Values estimated by a neural network for materials that may not exist.

crystal & symmetry & functional & electronic permittivity \\
\hline
Cu$_2$GeSiO$_6$ & Pmmn & ML-hybrid DFT (HSE06) & 3.1 \\
KBaFeO3 & Cmce & ML-r2SCAN+U and HSE06 & 3.4 \\